Estimates, from a fitted model

For each compound: ML-estimated band gap energy [electron volts]; ML-estimated fusion temperature [kelvins]
As₄BeCdGe₂ 1.19, 1078
Sb₀.₅Bi₁.₅O₃ 2.75, 1079
HgIrO 0.71, 1291
P2₁ H₂O₅VY 3.35, 1114
Cs₂CuF₆In 3.14, 991
C2/c Sr1.96Mg0.04NbN3 2.49, 1718
Sn0.26TeGe0.74 0.52, 807
Li₀.₄₂Ag₁.₅₈ZnSnS₄ 1.98, 1145
BClMg₂P₂ 2.54, 1229
CuIn₀.₂₇Ga₀.₇₃S₁.₅₇Se₀.₄₃ 1.94, 1335
ZnMo0.2W0.8O4 3.39, 1410
zinc chromate (P2/c) 2.18, 1073
PbBi₀.₂Ce₁.₈Te₄ 0.47, 1538
CCsFO₃Sr 6.36, 1347
Hf₂KN₇Sr₆ 1.97, 1694
CdGeRb₂Te₄ 1.36, 954